compound & functional & remark & estimated optical band gap Eg from the Tauc plot [eV] \\
\hline
amorphous Se0.47Ge0.32As0.21 & ML-r2SCAN with HSE06's shift & a learned potential made the glass; this method failed a lab check & 1.1 \\
amorphous boron hafnium oxynitride (B0.72Hf0.28O1.093N0.364) & ML-r2SCAN with HSE06's shift & a learned potential made the glass; this method failed a lab check & 4.7 \\
amorphous Ti0.53Nb0.42Zn0.05O2.16 & ML-r2SCAN with HSE06's shift & a learned potential made the glass; this method failed a lab check & 4.1 \\
amorphous S0.56Si0.25Te0.19 & ML-r2SCAN with HSE06's shift & a learned potential made the glass; this method failed a lab check & 1.5 \\
amorphous Ti0.62Si0.17Hf0.13Zn0.08O1.92 & ML-r2SCAN with HSE06's shift & a learned potential made the glass; this method failed a lab check & 4.2 \\
amorphous Si54B38Mg8 oxide & ML-r2SCAN with HSE06's shift & a learned potential made the glass; this method failed a lab check & 7.6 \\
amorphous Te0.38Se0.34Ge0.28 & ML-r2SCAN with HSE06's shift & a learned potential made the glass; this method failed a lab check & 0.9 \\
amorphous S0.51Sb0.29Se0.2 & ML-r2SCAN with HSE06's shift & a learned potential made the glass; this method failed a lab check & 1.5 \\
amorphous S0.55Ge0.3As0.15 & ML-r2SCAN with HSE06's shift & a learned potential made the glass; this method failed a lab check & 1.8 \\
amorphous Si61Ti36Sr3 oxide & ML-r2SCAN with HSE06's shift & a learned potential made the glass; this method failed a lab check & 4.7 \\
amorphous Lu41Ta32Al27 oxide & ML-r2SCAN with HSE06's shift & a learned potential made the glass; this method failed a lab check & 5.0 \\
amorphous La62Zr38 oxynitride with 30% N & ML-r2SCAN with HSE06's shift & a learned potential made the glass; this method failed a lab check & 3.2 \\
amorphous Se0.45As0.37Ga0.18 & ML-r2SCAN with HSE06's shift & a learned potential made the glass; this method failed a lab check & 1.3 \\
amorphous Ge27Se64Te9 & ML-r2SCAN with HSE06's shift & a learned potential made the glass; this method failed a lab check & 1.5 \\
amorphous S35B34Al31 oxide & ML-r2SCAN with HSE06's shift & a learned potential made the glass; this method failed a lab check & 7.2 \\
amorphous Al0.74Nb0.26O1.76 & ML-r2SCAN with HSE06's shift & a learned potential made the glass; this method failed a lab check & 4.4 \\